These calculated values have been blurred a little, so none is exact.

For a crystalline TaW electrode on amorphous Al₂O₃, interfacial oxygen 7 nm⁻² (remark: a learned potential made the glass), the approximate r2SCAN unrelaxed work of adhesion is 1.2 J/m².
Using approximate HSE06, we find that the binding energy (energy cost of separating the pair) for neutral pair from neutral constituents for a substitutional La impurity at the Sr site paired with a substitutional Nb impurity at the Ti site (LaSr–NbTi) in antiferrodistortive TiSrO₃ (remark: sensitive to the host's soft mode; the perfect host can distort, which the reference lacks) is 0.2 eV.
For reference, the approximate HSE06 (0 0 1) in-plane migration barrier for Cu interstitial migration in hexagonal La₂O₃ (1+ charge state) is 0.4 eV.
Note on N_Ge or N_Si at the Si₀.₅Ge₀.₅/Si(110) interface (1.19·10¹⁴ at./cm²) (remark: another sort of site lies lower; the alloy is an ordered stand-in): impurity segregation energy (interface minus bulk Si₀.₅Ge₀.₅) with approximate r2SCAN is 0.0 eV.
